A fitted model's guesses (not calculations).

ML-r²SCAN+rVV10 run on amorphous W₀.₅₅Zn₀.₃₃Ga₀.₁₂O₂.₁₆ (remark: a learned potential made the glass) finished: mass density ρm = 5.7 g cm⁻³
ML-r²SCAN+rVV10 with HSE06 band edges run on cubic Fe₃O₄(100) contact to trigonal SnS₂(0001) (remark: this method failed a lab check) finished: n-type barrier height = 0.3 eV
ML-r²SCAN+rVV10 with HSE06 band edges run on ML MoSe₂ supported on Pt(110) (remark: this method failed a lab check) finished: n-type barrier height = 0.9 eV
ML-DFT-r2SCAN run on KCa3Y2As3S8 (R-3m) finished: ΔEf = -1.8 eV/atom
ML-PBE0 run on RbAg₇Au₈F₃₂ (rubidium silver gold fluoride) (I422) finished: ΔEf = -1.3 eV/atom
ML-r²SCAN+rVV10 run on amorphous Ge₀.₅₁Te₀.₄₉ (remark: a learned potential made the glass) finished: mass density ρm = 5.5 g cm⁻³
ML-r²SCAN with hybrid band edges run on AlO₁.₀₉N₀.₂₇/Si gate stack (remark: a learned potential made the glass; this method failed a lab check) finished: ΔEc (Al₁O₁.₀₉N₀.₂₇ relative to Si) = 1.3 eV
ML-r²SCAN+rVV10 with HSE06 band edges run on Mg₂Cd₃OS₄ (I-4m2), Cd antisite on the Mg site, in the growth limit that most favours this defect (remark: further charges may be stable) finished: midgap formation energy = 0.0 eV
ML-DFT-r2SCAN run on MgTh₂N₃ (magnesium thorium nitride) (P-3m1) finished: resistivity ρ at 300 K = 84 μΩ·cm
ML-r²SCAN+rVV10 with HSE06 band edges run on monoclinic ScTaO₄(110) deposited on chalcopyrite CaGeN₂(001), coincidence cell 2 finished: valence band step from CaGeN₂ to ScTaO₄ = -2.2 eV
ML-r²SCAN+rVV10 with HSE06 band edges run on CuAu-I-type MnPt(110) contact to rhombohedral Bi₂Te₃(0001) (remark: this method failed a lab check) finished: n-type barrier height = -0.8 eV
ML-DFT-r2SCAN run on KLiPu₂Te₄ (potassium lithium plutonium telluride) (Cmcm) finished: valence-band hole effective mass = 1.2 m_e
ML-r²SCAN+rVV10 run on AgP10 (P-1), (-111) surface, from the bulk band edges finished: VBM depth below vacuum = 5.2 eV
ML-DFT-r2SCAN run on Fr2NaHgF6 (Fm-3m), (111) surface finished: surface formation energy = 0.3 J m-2
ML-DFT-r2SCAN run on Mg₃La/ZnO(000-1) Schottky contact finished: interface energy = -6.8 J m-2
ML-r²SCAN with HSE06 band edges run on La2Ni3 on InAlP2(001) (remark: this method failed a lab check) finished: n-type barrier height = 0.7 eV
ML-DFT-r2SCAN run on Na₃AlP₃O₉N (P2₁3) finished: compression modulus = 69 GPa
ML-DFT-r2SCAN run on Co₂AuSn₂ intermetallic (P4/mbm) finished: ΔEf = 0.2 eV/atom
ML-r²SCAN+rVV10 run on ML MoTe₂ supported on Al(110) finished: unrelaxed work of adhesion = 0.6 J m-2
ML-r²SCAN+rVV10 with HSE06 band edges run on Cu3Au(111) on GaN(11−20) (wurtzite structure) finished: n-type barrier height = 1.4 eV
ML-DFT-r2SCAN run on La₃Rh₃Zn₈ intermetallic (Immm) finished: free-carrier plasma frequency = 3.3 eV
ML-DFT-r2SCAN run on Ta3RhGe2C (F-43m), neutral C vacancy, C-rich finished: formation energy = 1.9 eV
ML-r²SCAN+rVV10 run on PdBi₂ intermetallic (P-3m1), neutral Pd vacancy, Pd-rich conditions finished: formation energy = 1.2 eV
ML-DFT-r2SCAN run on Zn₃Mo₂O₉ (zinc molybdenum oxide) (P2₁/m) finished: static εr = 8
ML-r²SCAN+U and HSE06 run on Ac2FeAlO6 (C2) finished: static εr = 30
ML-r²SCAN+rVV10 run on tetragonal CuGaS₂(101) covered by face-centered cubic Pb(111) (remark: this method failed a lab check) finished: separation work = 0.6 J m-2
ML-r²SCAN+rVV10 with HSE06 band edges run on mullite-type Bi₂Al₄O₉(001) deposited on cubic Si(110), coincidence cell 3 finished: valence band step from Si to Bi₂Al₄O₉ = -2.1 eV
ML-r²SCAN+rVV10 run on Mn₅AgAs₂ (manganese silver arsenide) (Pmmn), (001) surface plane finished: surface formation energy = 1.1 J m-2
ML-DFT-r2SCAN run on Na2CuO2(BO3) (P21) finished: ΔEf = -1.6 eV/atom
ML-DFT-r2SCAN run on Mg3BeS4 (I-42m), neutral S vacancy, S-rich finished: formation energy = 4.8 eV
ML-r²SCAN+U run on BaMnTeO6 (P-43n) finished: modulus of rigidity = 49 GPa
ML-DFT-r2SCAN run on amorphous Zr64Fe36 oxide (remark: a learned potential made the glass) finished: static dielectric constant ε0 = 22